Compound & Method & Remark & Density [g/cm3] \\
\hline
amorphous P77Ta13Sc10 oxide & ML-r2SCAN+rVV10 & a learned potential made the glass & 3.2 \\